crystal	symmetry	system	theory	remark	result
ZnP₂ (zinc diphosphide)	P2₁/c	Si substituting for P (Si_P)	an ML model of the study of a defect (r2SCAN, against HSE06's band edges)	further charges may be stable	defect formation energy at mid-gap under the most favorable growth conditions 1.33 eV
Ba₂P₂S₆ (barium hexathiohypodiphosphate)	P-1	-	ML-r2SCAN+rVV10	-	effective hole mass 1.78 m_0
Mg₂TiTe₄	Pnma	(121) surface plane	ML-r2SCAN+rVV10	-	surface energy 0.47 J/m2
Nb(110) deposited on La₂SiO₅(−101)	-	-	ML-r2SCAN+rVV10 with HSE06 band edges	-	electron barrier height 1.94 eV
Ca₇LaSc₁₆Ni₈	C2/c	-	ML-r2SCAN meta-GGA	-	ħω_p 1.45 eV
orthorhombic Cs₂P₃(111)/cubic BaSnO₃(100) interface	-	-	ML-r2SCAN+rVV10 with HSE06 band edges	-	barrier height for holes going from Cs₂P₃ to BaSnO₃ 2.57 eV
Zn₁₉.₉W₁₃Ga₃.₃O₆₃.₈ glass	-	-	ML-r2SCAN+rVV10	a learned potential made the glass	formation energy E_f -1.97 eV per atom
F-43m GaAs(100) on Pn-3m Cu2O(110), fit 2	-	-	ML-r2SCAN+rVV10	this method failed a lab check	work per unit area to separate the interface into two free surfaces 1.60 J/m2
GaAs₁₋ₓSbₓ (x = 0.375)/In₀.₈₇₅Ga₀.₁₂₅As₀.₃₇₅P₀.₆₂₅ heterojunction, strained to In₀.₅Al₀.₅As (001)	-	-	ML-HSE06 + spin-orbit coupling	this method failed a lab check	barrier height for holes going from GaAs₀.₆₂₅Sb₀.₃₇₅ to In₀.₈₇₅Ga₀.₁₂₅As₀.₃₇₅P₀.₆₂₅ 0.56 eV
BaIn20As6P14	P1	-	ML-r2SCAN+rVV10	-	bulk modulus K 62 GPa
β-(AlₓIn₁₋ₓ)₂O₃ (x = 0.75)/β-AlₓIn₁₋ₓGaO₃ (x = 0.5) heterojunction, strained to β-Al₀.₇₅Ga₁.₂₅O₃ (010)	-	-	an ML model of a dielectric-dependent hybrid + spin-orbit coupling	this method failed a lab check	barrier height for holes going from β-Al₁.₅In₀.₅O₃ to β-Al₀.₅In₀.₅GaO₃ -0.46 eV
Li₂CdFe₂O₅	C222	-	ML-r2SCAN meta-GGA	-	average electron effective mass 5.3 m_0
non-crystalline CoB (atomic ratio Co:B = 93:7)	-	-	ML-r2SCAN meta-GGA	a learned potential made the glass; the modulus is about 15% above a fully relaxed glass's	Young's modulus 157 GPa
Fe(110) on SnO2(110) (rutile structure)	-	-	ML-r2SCAN+rVV10 with HSE06 band edges	-	electron barrier height -0.28 eV
GaP/InₓGa₁₋ₓAs (x = 0.125) heterojunction, strained to GaP (110)	-	-	ML-HSE06 + spin-orbit coupling	this method failed a lab check	barrier height for holes going from GaP to In₀.₁₂₅Ga₀.₈₇₅As -0.85 eV
Sc₄W₂Al₃C₃	C2/c	(110) surface plane	ML-r2SCAN meta-GGA	-	work function Φ 3.45 eV
La₂Mn₃Te₃O₁₈	P321	-	ML-r2SCAN+rVV10	-	estimated E_g 2.58 eV
Cu₃Be₈Hf	P3m1	-	ML-r2SCAN meta-GGA	-	formation energy per atom -0.18 eV per atom
amorphous SiO₂/HfO₂ with a mixed-oxide dipole layer (75% Y, 25% Ge)	-	-	ML-r2SCAN meta-GGA	a learned potential made the glass; this method failed a lab check; the HfO2 is largely crystalline	V_th shift -0.306 V
W₄Fe	R-3m	-	ML-r2SCAN meta-GGA	-	bulk modulus K 286 GPa
K₃SnSe₃	C2/c	(110) surface plane	ML-r2SCAN+rVV10	-	surface energy 0.32 J/m2
C₆H₁₈Nb₂O₁₀Te₂Bi₂	P2₁/c	-	ML-r2SCAN+U+rVV10	-	estimated E_g 2.75 eV
trigonal TiSe₂(0001) contact to trigonal Rb₂PtC₂(11-20), fit 2	-	-	ML-r2SCAN+rVV10 with HSE06 band edges	this method failed a lab check	electron barrier height 1.36 eV
Cr(110) contact to 1L Bi₂Se₃	-	-	ML-r2SCAN+rVV10	-	ideal work of separation (unrelaxed) 5.02 J/m2
ScNiBiO	P4/nmm	(001) surface plane	ML-RPBE	-	DFT-RPBE adsorption energy E_ads of C 3.40 eV
β-Al0.75In0.25GaO3/β-Al0.75Ga1.25O3 on β-Al0.25Ga1.75O3(010)	-	-	an ML model of a dielectric-dependent hybrid + spin-orbit coupling	this method failed a lab check	barrier height for holes going from β-Al₀.₇₅In₀.₂₅GaO₃ to β-Al₀.₇₅Ga₁.₂₅O₃ 0.00 eV
non-crystalline TaNbAs (atomic ratio Ta:Nb:As = 63:29:8)	-	-	ML-r2SCAN+rVV10	a learned potential made the glass	Young's modulus 138 GPa
In₂Te₃ bilayer	-	-	ML-r2SCAN+rVV10	this method failed a lab check	energy per unit area required to separate the layers 0.263 J/m2
Ti₆TaIr₅	Cmmm	-	ML-r2SCAN meta-GGA	-	ħω_p 3.95 eV
NbAl₉Cr₆Si₃	P2	neutral missing Si atom (v_Si), Si-rich conditions	ML-r2SCAN meta-GGA	-	defect formation enthalpy ΔH_f 1.80 eV
amorphous La56Ta36Ti8 oxynitride with 8% N	-	-	ML-r2SCAN meta-GGA	a learned potential made the glass	energy of formation -3.16 eV per atom
Na₃₀.₂B₂₁.₉O₄₇.₉ glass	-	-	ML-r2SCAN meta-GGA	a learned potential made the glass	DC dielectric constant 6.41